A fitted model's guesses (not first-principles results):

| Formula | Symmetry | Theory | Shear modulus G [GPa] |
|---|---|---|---|
| Ca2NiSe4O10F2 | P-1, No. 2 | ML-r2SCAN+U | 26 |